Calculated results with some random noise added

We ran approximate HSE06 on Sb on Si's site next to interstitial H in zinc-blende SiGe (F-43m) (an ordered alloy) (remark: Sb_Si–H_i(0) can rearrange into a lower defect; Sb_Si–H_i can rearrange into a lower defect) and found that its binding energy (positive if they attract) (Sb_Si(+1) + H_i(-1) → Sb_Si–H_i(0)) is 0.05 eV.

We ran approximate HSE06 on a complex of a N vacancy and a substitutional Zr impurity at the Al site in w-AlN and found that its binding energy (positive if they attract) (Zr_Al(+1) + v_N(+1) → Zr_Al–v_N(+2)) is -0.35 eV.

When a complex of an O vacancy and a substitutional Ga impurity at the Al site in theta-Al$_2$O$_3$ is calculated with approximate HSE06, the binding energy (positive if they attract) (between neutral defects) is 1.22 eV.

When a complex of a Hf vacancy and a substitutional Si impurity at the Hf site in o-HfO$_2$ (Pca2$_1$) is calculated with approximate HSE06 (remark: the host may rearrange around Si_Hf–v_Hf(-2); v_Hf can rearrange into a lower defect), the binding energy (positive if they attract) (Si_Hf(0) + v_Hf(-2) → Si_Hf–v_Hf(-2)) is 0.71 eV.

When a complex of a substitutional N impurity at the O site and a substitutional Cl impurity at the O site in monoclinic ZrO$_2$ (P2$_1$/c) is calculated with approximate HSE06, the binding energy (positive if they attract) (Cl_O(+1) + N_O(-1) → Cl_O–N_O(0)) is 0.44 eV.

When a complex of a H interstitial defect and a B vacancy in c-BAs is calculated with approximate HSE06 (remark: at or just beyond a band edge in HSE06), the transition level above valence band (+1/0) is 0.16 eV.

When Al on Si's site next to a vacancy of N in β-Si3N4 (P63/m) is calculated with approximate HSE06, the binding energy (positive if they attract) (between neutral defects) is 3.85 eV.

When a complex of a substitutional Mg impurity at the In site and a substitutional Be impurity at the In site in zinc-blende InP (F$\bar{4}$3m) is calculated with approximate HSE06, the binding energy (positive if they attract) (between neutral defects) is 0.33 eV.